Throughout this document, values are a machine-learned model's estimates of what the named functional would produce, not calculations or measurements. Some random noise has been added.

The estimated HSE06 value of the pairwise binding energy for SiGe containing the As_Si substitutional defect and Ru at a site normally held by Ge as nearest neighbours (remark: all defects neutral) is 1.4 eV.
Applied to Cu substituting for Zn directly beside Al at an interstitial site in ZnO (remark: all defects neutral), estimated HSE06 gives the defect-pair binding energy as 3.95 eV.
In this work, the pairwise binding energy for the nearest-neighbour pair of Co substituting for Si and Pt occupying one Si site in silicon (remark: all defects neutral) at the estimated HSE06 level is 0.4 eV.
At the estimated r2SCAN level, the interfacial segregation energy for a single Se atom replacing Ge located at the Ge(110)/Fe boundary (remark: an idealized interface) is -2.5 eV.
For a system consisting of a layer of TiN(001) on a substrate of CuAl2-type Ni2B(101) with 1.1e15 Cl atoms per square centimetre sandwiched between them (remark: this method has passed no lab check, and failed one on pairs that react), the estimated r2SCAN+rVV10 relaxed work of separation (cost per unit area of detaching the film, with the impurity on the more favourable face) is about 1.6 J/m2.
The predicted work of separation after relaxation for Na(110) bonded to litharge-type SnO(001) with a sheet density of 7.8e14 Al atoms per cm² in between (remark: not checked against measurements), using estimated r2SCAN, is 0.2 J/m2.
Entry for an interface holding N impurities at 7.4e14 cm⁻² between Cr(110) and TiSi-ended Ti5Si3(10-11) (Mn5Si3 structure) (remark: not checked against measurements): estimated r2SCAN relaxed work of separation = 3.4 J/m².
The short answer is that the estimated HSE06 binding energy (neutral pair relative to its separate neutral parts, positive if bound) for F substituting for Te in the first coordination shell of O at an interstitial site in zinc-blende ZnTe is 2.9 eV.
The work of separation (relaxed, with the impurity staying on whichever surface gives the lower energy) that estimated r2SCAN assigns to a film of Fe(110) on Pt-ended PtCoO2(0001) (delafossite structure) with an amount of C equivalent to 0.83 ML at the interface (remark: not checked against measurements) is 4.0 J/m2.
